Surrogate-model predictions for known or invented materials (not calculations):

* SrMnO$_3$ in P2$_1$/m, at 300 K: ML-r2SCAN lattice thermal conductivity κ$_{pure}$ of isotopically pure material 10.1 W/m-K
* amorphous Ag66Ge19P15 oxide: ML-r2SCAN+rVV10 (remark: a learned potential made the glass) density ρ 5.99 g/cm^3
* VB$_2$(10$\bar{1}$1) contact to cubic Ti(111): ML-r2SCAN+rVV10 with HSE06 band edges (remark: this method failed a lab check) electron Schottky barrier 1.07 eV
* Sr2YFeO5 in Cmc21, (010) surface: ML-r2SCAN+U E$_{surf}$ 1.10 J m-2
* Sc3NbGe3Pb in P21, Sc migration by the interstitial mechanism, path: the easiest: ML-r2SCAN+rVV10 on a learned potential's paths migration energy 0.70 eV
* Rb$_3$Sc$_2$CrO$_6$ in C2/m: ML-r2SCAN+U hole effective mass m$_h$* 9.4 mₑ
* CaCO$_3$(10$\bar{1}$4)–TiN(001) interface: ML-r2SCAN+rVV10 with HSE06 band edges electron Schottky barrier 2.23 eV
* CuNiO2 in Cmme, (201) surface: ML-r2SCAN E$_{surf}$ 1.07 J m-2